These notes report only estimates from a machine-learned model of what the named methods would give, not calculations or measurements. Some random noise has been added.

For Hf0.5Zr0.5O2 in hafnia's polar orthorhombic form, with Hf and Zr in alternate (001) planes with Ge at a site normally held by Hf sitting right next to Cu substituting for Zr, the pair binding strength (energy by which the neutral pair lies below its separate neutral constituents) expected from ML-predicted HSE06 is 0.4 eV.
Within ML-predicted r2SCAN, the best-site segregation energy (interface minus semiconductor interior) for a substitutional In atom at the buried interface of TaGe2 (CrSi2 type)-covered Ge(111) (remark: an idealized interface) comes to -1.0 eV.
Modelling Cr at an interstitial site and Zn at an interstitial site side by side in GaP (F-43m) with ML-predicted HSE06, one finds that the binding energy (cost of moving the two defects far apart, all species neutral) is 1.1 eV.
Using ML-predicted HSE06, we find that the incremental binding energy (separate cluster and interstitial minus the combined complex, all neutral) for a single Pd interstitial bound to a vacancy whose nearest neighbours include two Al in silicon is about 3.2 eV.
Result for a layer of Rh(111) on a substrate of KTaO3(110) (cubic perovskite structure) with P at a dose of 1.2e15 cm^-2 sandwiched between them (remark: this method failed a lab check: a work of adhesion's change between two substrates), ML-predicted r2SCAN+rVV10 level, interfacial work of separation (both surfaces relaxed, impurity retained by the one that binds it more strongly): 0.7 J/m².
Property: segregation energy (energy change on moving the dopant from inside the semiconductor to its most stable interface site); system: a substitutional Sn atom at the interface that Ge(111) forms with Pd2Si (remark: an idealized interface); ML-predicted r2SCAN value: about -0.6 eV.
Method: ML-predicted HSE06; property: binding energy of the added interstitial; structure: the complex formed when the Cu interstitial joins a vacancy whose nearest neighbours include four P in Ge (Fd-3m) (remark: all defects neutral); value: about 3.5 eV.
